Estimates, from a fitted model

Columns: ML-estimated volume per atom [Å³ per atom]; ML-estimated Debye temperature θ_D [K]; ML-estimated room-temperature thermal conductivity [W/(cm K)]
NiRhF6 12.0 330 0.036
PPt 15.7 270 0.20
NaNiAs 18.2 260 0.09
LaRbSiS4 26 230 0.010
VTbS2O8 12.6 390 0.023
AuOScSn 17.2 250 0.22
Rb2H6HfO6 11.8 300 0.011
Cmcm AgSr2N 25 230 0.036
EuTbI4Br 39 120 0.0058
Cr3Fe2Li2O12 12.4 420 0.033
TiEuNaO4 12.7 440 0.035
C2/c Ir4Cs2S7 22 200 0.039
BH2N3O2 9.8 340 0.028
BCO4 11.9 400 0.09
C2/m Bi2O2Sr2Te3 28 180 0.010
C9H4NSOTe 13.4 220 0.024
Sm2NCl3 23 240 0.014
C2/c K2SiTe3 37 140 0.009
CsOsC3O3F3 17.4 180 0.018
GaNa4B3H16 10.4 350 0.026
Bi2Mn2SrP2S11 23 230 0.008
Eu0.95Dy0.05B6 10.5 610 0.18
Gd2SiB2O8 10.6 570 0.043
Mn6HfGe6 14.2 470 0.032